Surrogate-model predictions (not simulated directly):

[ML-r²SCAN with HSE06's shift] a-Ga–Si–O (38 at.% Ga, 49 at.% Si and 13 at.% O, 2.517 g/cc) (remark: a learned potential made the glass; this method failed a lab check): index of refraction at 633 nm = 3.5
[ML-r2SCAN meta-GGA] Ni₄CuGa₃ in P4/mmm: ε2 at 1 eV excluding the intraband (Drude) term = 19